Machine-learning estimates for materials that may not exist (not first-principles results).

ML-HSE06 + spin-orbit coupling gives the In0.0625Ga0.9375As0.875Sb0.125/Al0.375Ga0.625As0.6875Sb0.3125 interface, pseudomorphic on GaAs(001) (remark: this method failed a lab check) a hole barrier from the first layer into the second of -0.06 eV. ML-r²SCAN+rVV10 predicts that CsTlHgCl6 (#149) has an estimated band gap of 2.56 eV. ML-r²SCAN, without spin-orbit coupling, over all directions gives DyCo(CN)6 (P63/mmc) a mean electron mass of 1.87 electron masses. an ML model of the study of adsorption in HSE06+D4 (starting from r²SCAN's structures) gives the (100) surface plane of Ta2O5 (#15) an adsorption energy of NH3 by HSE06+D4 of -1.32 eV.